a-Tm₀.₉La₀.₁O₁.₅/GaN stack; ML-r²SCAN with hybrid band edges (remark: a learned potential made the glass; this method failed a lab check; 4f levels left out); electron injection barrier 1.44 eV
a-Hf₀.₇Sn₀.₃O₁.₇₁N₀.₁₉/InAlAs₂ stack; ML-r²SCAN with hybrid band edges (remark: a learned potential made the glass; this method failed a lab check); electron injection barrier 0.68 eV
a-BaSiO₃/Si stack; ML-r²SCAN with hybrid band edges (remark: a learned potential made the glass; this method failed a lab check); electron injection barrier 1.97 eV
a-Hf₀.₈Pr₀.₂O₁.₉/GaN stack; ML-r²SCAN with hybrid band edges (remark: a learned potential made the glass; this method failed a lab check; 4f levels left out); electron injection barrier 1.83 eV
a-Lu₀.₈Si₀.₂O₁.₆/ML MoTe₂ stack; ML-r²SCAN with hybrid band edges (remark: a learned potential made the glass; this method failed a lab check); electron injection barrier 2.52 eV
a-Hf₀.₇Nb₀.₃O₂.₁₅/Ga₂AsP stack; ML-r²SCAN with hybrid band edges (remark: a learned potential made the glass; this method failed a lab check); electron injection barrier 0.85 eV
a-Ge₀.₉Ta₀.₁O₂.₀₅/GaN stack; ML-r²SCAN with hybrid band edges (remark: a learned potential made the glass; this method failed a lab check); electron injection barrier 1.10 eV
a-P₀.₈Ta₀.₂O₂.₅/GaN stack; ML-r²SCAN with hybrid band edges (remark: a learned potential made the glass; this method failed a lab check); electron injection barrier 3.51 eV
a-N₀.₈Zn₀.₂O₁.₄/ML MoS₂ stack; ML-r²SCAN with hybrid band edges (remark: a learned potential made the glass; this method failed a lab check); electron injection barrier 1.81 eV
a-V₂Zr₂O₉/4H-SiC stack; ML-r²SCAN with hybrid band edges (remark: a learned potential made the glass; this method failed a lab check); electron injection barrier -0.23 eV
a-Lu₀.₅La₀.₅O₁.₀₉N₀.₂₇/InP stack; ML-r²SCAN with hybrid band edges (remark: a learned potential made the glass; this method failed a lab check); electron injection barrier 1.91 eV
a-Si₀.₉In₀.₁O₁.₉₅/Ga₂AsP stack; ML-r²SCAN with hybrid band edges (remark: a learned potential made the glass; this method failed a lab check); electron injection barrier 2.17 eV